# Surrogate-model predictions for real and hypothetical materials

compound  symmetry  functional  −Re(ε)/Im(ε) at a wavelength of 633 nm
tetragonal Ta₅Hf₄Au  P4/mmm  ML-r2SCAN meta-GGA  0.47